Machine-learning estimates, not calculations

ML-predicted r²SCAN+rVV10 gives monoclinic Ta$_{6}$S(001)/orthorhombic PtSi(101) a work of separation of 4.6 J/m².
ML-predicted r²SCAN+rVV10 predicts that tetragonal Ni$_{2}$B(211)/cubic TaN(100) has a work of separation of 3.5 J/m².
ML-predicted r²SCAN+rVV10 gives hexagonal MoC(10$\bar{1}$0)/rhombohedral La$_{4}$Ti$_{3}$O$_{12}$(0001) (remark: this method failed a lab check: work of separation) a work of separation of 0.8 J/m².
ML-predicted r²SCAN+rVV10 gives orthorhombic GdAlO$_{3}$(001)/cubic Cu$_{3}$NbS$_{4}$(110) a work of separation of 1.3 J/m².
ML-predicted r²SCAN+rVV10 gives P6/mmm HfB2(0001) on F-43m GaAs(110) (remark: this method failed a lab check: work of separation) a work of separation of 3 J/m².
ML-predicted r²SCAN+rVV10 gives Fm-3m LaS(100) on Fm-3m Pb(100) a work of separation of 1 J/m².
ML-predicted r²SCAN+rVV10 gives a Cd(0001) coating on MgF$_{2}$(110) (rutile structure) (remark: this method failed a lab check: a work of adhesion's change between two substrates) a work of separation of 0.3 J/m².
ML-predicted r²SCAN+rVV10 predicts that tetragonal RbAlF$_{4}$(111)/tetragonal Ca$_{2}$ZnN$_{2}$(001) has a work of separation of 0.7 J/m².
ML-predicted r²SCAN+rVV10 predicts that cubic Co$_{2}$MnSi(111)/cubic TlBr(110) (remark: this method failed a lab check: work of separation) has a work of separation of 1.2 J/m².
ML-predicted r²SCAN+rVV10 predicts that hexagonal CuScO$_{2}$(10$\bar{1}$0)/cubic SiGe(110) has a work of separation of 1 J/m².
ML-predicted r²SCAN+rVV10 gives Pm-3m YMg(100) on Cmcm Gd3NbO7(010) (remark: this method failed a lab check: work of separation) a work of separation of 1.5 J/m².
ML-predicted r²SCAN+rVV10 predicts that orthorhombic SrSn(010)/tetragonal AgGaSe$_{2}$(101) (remark: this method failed a lab check: work of separation) has a work of separation of 0.9 J/m².